Approximate values from a learned model for possibly hypothetical materials (not first-principles results):

When monolayer BiOI on TaN(100) is calculated with ML-r2SCAN+rVV10 with HSE06 band edges (remark: this method failed a lab check), the electron Schottky barrier is -0.80 eV.
We ran ML-r2SCAN+rVV10 with HSE06 band edges on TaN(100)/single-layer Bi₂Se₃ (remark: this method failed a lab check) and found that its electron Schottky barrier is -0.76 eV.
We ran ML-r2SCAN+rVV10 with HSE06 band edges on monolayer GaS on Ru(11-20) (remark: this method failed a lab check) and found that its electron Schottky barrier is 0.93 eV.
We ran ML-r2SCAN+rVV10 with HSE06 band edges on Tl(0001)/single-layer WSSe (Se side down) (remark: this method failed a lab check) and found that its electron Schottky barrier is 0.53 eV.
We ran ML-r2SCAN+rVV10 with HSE06 band edges on Al(100)/single-layer BiOBr (remark: this method failed a lab check) and found that its electron Schottky barrier is -0.30 eV.
We ran ML-r2SCAN+rVV10 with HSE06 band edges on monolayer SnSe on Au(111) (remark: this method failed a lab check) and found that its electron Schottky barrier is 1.02 eV.
When Ti(0001)/single-layer PtTe₂ is calculated with ML-r2SCAN+rVV10 with HSE06 band edges (remark: this method failed a lab check), the electron Schottky barrier is 1.06 eV.
When monolayer Bi2Se3 on W(110) is calculated with ML-r2SCAN+rVV10 with HSE06 band edges (remark: this method failed a lab check), the electron Schottky barrier is -0.43 eV.
When TaC(100)/single-layer PtS₂ is calculated with ML-r2SCAN+rVV10 with HSE06 band edges (remark: this method failed a lab check), the electron Schottky barrier is 0.75 eV.
We ran ML-r2SCAN+rVV10 with HSE06 band edges on Ru(112̄0)/single-layer Bi₂Se₃ (remark: this method failed a lab check) and found that its electron Schottky barrier is -0.45 eV.
When monolayer α-In2Se3 (octahedral In down) on Ti2CCl2 is calculated with ML-r2SCAN+rVV10 with HSE06 band edges (remark: this method failed a lab check), the electron Schottky barrier is -0.15 eV.
When Sb(011̄2)/single-layer Bi₂Se₃ is calculated with ML-r2SCAN+rVV10 with HSE06 band edges (remark: this method failed a lab check), the electron Schottky barrier is -0.73 eV.
When HfSiS/single-layer MoSSe (S side down) is calculated with ML-r2SCAN+rVV10 with HSE06 band edges (remark: this method failed a lab check), the electron Schottky barrier is 0.48 eV.
We ran ML-r2SCAN+rVV10 with HSE06 band edges on NiTe₂/single-layer BiOCl (remark: this method failed a lab check) and found that its electron Schottky barrier is -0.01 eV.
We ran ML-r2SCAN+rVV10 with HSE06 band edges on monolayer ZrS2 on TiTe2 (remark: this method failed a lab check) and found that its electron Schottky barrier is 0.28 eV.
When Ti₂CCl₂/single-layer HfSe₂ is calculated with ML-r2SCAN+rVV10 with HSE06 band edges (remark: this method failed a lab check), the electron Schottky barrier is 0.25 eV.
We ran ML-r2SCAN+rVV10 with HSE06 band edges on Hf(101̄0)/single-layer MoTe₂ (remark: this method failed a lab check) and found that its electron Schottky barrier is 0.73 eV.
When Bi(011̄2)/single-layer ZrS₂ is calculated with ML-r2SCAN+rVV10 with HSE06 band edges (remark: this method failed a lab check), the electron Schottky barrier is 0.29 eV.
We ran ML-r2SCAN+rVV10 with HSE06 band edges on Cd(101̄0)/single-layer MoSe₂ (remark: this method failed a lab check) and found that its electron Schottky barrier is 0.55 eV.
When IrTe₂/single-layer phosphorene is calculated with ML-r2SCAN+rVV10 with HSE06 band edges (remark: this method failed a lab check), the electron Schottky barrier is 1.07 eV.
We ran ML-r2SCAN+rVV10 with HSE06 band edges on Mo(111)/single-layer α-In₂Se₃ (octahedral In down) (remark: this method failed a lab check) and found that its electron Schottky barrier is -0.11 eV.
We ran ML-r2SCAN+rVV10 with HSE06 band edges on Ni(111)/single-layer InSe (remark: this method failed a lab check) and found that its electron Schottky barrier is 0.35 eV.
When monolayer GeS on HfSiS is calculated with ML-r2SCAN+rVV10 with HSE06 band edges (remark: this method failed a lab check), the electron Schottky barrier is 1.54 eV.
When TaC(100)/single-layer PbI₂ is calculated with ML-r2SCAN+rVV10 with HSE06 band edges (remark: this method failed a lab check), the electron Schottky barrier is -0.49 eV.